Surrogate-model predictions

1. GaP, C_i migration, 2- charge state: surrogate HSE06 migration barrier 1.18 eV
2. LaAlO3 (R-3c), Pd migration by the interstitial mechanism, rhombohedral, charge +2: ML-HSE06 migration barrier 2.59 eV